1. Co<sub>5</sub>V<sub>6</sub> [Ibam, no. 72]: ML-r2SCAN, quasi-harmonic to first order mean linear thermal expansion coefficient at 300 K from r2SCAN 8 10⁻⁶/K
2. GaO<sub>12</sub>ScW<sub>3</sub> [Pnma, no. 62]: ML-r2SCAN meta-GGA orientation-averaged linear expansion coefficient α(300 K) 6 10⁻⁶/K
3. CuNb<sub>3</sub>S<sub>6</sub> [P6<sub>3</sub>22, no. 182]: ML-r2SCAN meta-GGA orientation-averaged linear expansion coefficient α(300 K) 12 10⁻⁶/K
4. AsSe<sub>2</sub>Th<sub>3</sub> [P6<sub>3</sub>/mmc, no. 194]: ML-r2SCAN meta-GGA orientation-averaged linear expansion coefficient α(300 K) 9 10⁻⁶/K
5. La2MgCuPtO7 [P21/m]: ML-r2SCAN meta-GGA orientation-averaged linear expansion coefficient α(300 K) 9 10⁻⁶/K
6. La3AlC3 [Pmma]: ML-r2SCAN, quasi-harmonic to first order mean linear thermal expansion coefficient at 300 K from r2SCAN 9 10⁻⁶/K
7. Ca<sub>2</sub>Ga<sub>2</sub>GeO<sub>7</sub> [Cmm2, no. 35]: ML-r2SCAN meta-GGA orientation-averaged linear expansion coefficient α(300 K) 9 10⁻⁶/K
8. CaO<sub>8</sub>Sb<sub>2</sub>Th [C2, no. 5]: ML-r2SCAN, quasi-harmonic to first order mean linear thermal expansion coefficient at 300 K from r2SCAN 8 10⁻⁶/K
9. CaMg<sub>4</sub>O<sub>12</sub>V<sub>3</sub> [Cc, no. 9]: ML-r2SCAN meta-GGA orientation-averaged linear expansion coefficient α(300 K) 8 10⁻⁶/K
10. O<sub>8</sub>Pd<sub>6</sub>Y [Fm-3m, no. 225]: ML-r2SCAN, quasi-harmonic to first order mean linear thermal expansion coefficient at 300 K from r2SCAN 5 10⁻⁶/K
11. NaO<sub>12</sub>Ti<sub>2</sub>V<sub>3</sub> [R-3c, no. 167]: ML-r2SCAN meta-GGA orientation-averaged linear expansion coefficient α(300 K) 3 10⁻⁶/K
12. GaPt<sub>3</sub>Sc [Pm-3m, no. 221]: ML-r2SCAN, quasi-harmonic to first order mean linear thermal expansion coefficient at 300 K from r2SCAN 12 10⁻⁶/K
13. Sc2Te2S [R-3m]: ML-r2SCAN+rVV10 orientation-averaged linear expansion coefficient α(300 K) 14 10⁻⁶/K
14. Al<sub>5</sub>Ga<sub>2</sub>Mg<sub>3</sub> [Pmma, no. 51]: ML-r2SCAN, quasi-harmonic to first order mean linear thermal expansion coefficient at 300 K from r2SCAN 19 10⁻⁶/K
15. Gd<sub>3</sub>O<sub>6</sub>Sc [R-3, no. 148]: ML-r2SCAN meta-GGA orientation-averaged linear expansion coefficient α(300 K) 7 10⁻⁶/K
16. Cr5B6 [P6/mmm]: ML-r2SCAN meta-GGA orientation-averaged linear expansion coefficient α(300 K) 6 10⁻⁶/K
17. thulium rhodium carbide TmRhC2 [Amm2]: ML-r2SCAN, quasi-harmonic to first order mean linear thermal expansion coefficient at 300 K from r2SCAN 7 10⁻⁶/K
18. P<sub>2</sub>SeTe<sub>2</sub> [R-3m, no. 166]: ML-r2SCAN+rVV10 orientation-averaged linear expansion coefficient α(300 K) 20 10⁻⁶/K
19. IrCr2 [Cmmm]: ML-r2SCAN, quasi-harmonic to first order mean linear thermal expansion coefficient at 300 K from r2SCAN 9 10⁻⁶/K
20. AgLaPtSn<sub>2</sub> [P4/nmm, no. 129]: ML-r2SCAN, quasi-harmonic to first order mean linear thermal expansion coefficient at 300 K from r2SCAN 13 10⁻⁶/K
21. N<sub>4</sub>NbTi [C2/m, no. 12]: ML-r2SCAN meta-GGA orientation-averaged linear expansion coefficient α(300 K) 6 10⁻⁶/K
22. B<sub>2</sub>Ga<sub>2</sub>O<sub>7</sub>Sr [Pmn2<sub>1</sub>, no. 31]: ML-r2SCAN meta-GGA orientation-averaged linear expansion coefficient α(300 K) 7 10⁻⁶/K
23. N<sub>2</sub>ZnZr [I-42d, no. 122]: ML-r2SCAN meta-GGA orientation-averaged linear expansion coefficient α(300 K) 4 10⁻⁶/K
24. As<sub>6</sub>Cd<sub>2</sub>Si<sub>3</sub>Zn [I-42d, no. 122]: ML-r2SCAN meta-GGA orientation-averaged linear expansion coefficient α(300 K) 6 10⁻⁶/K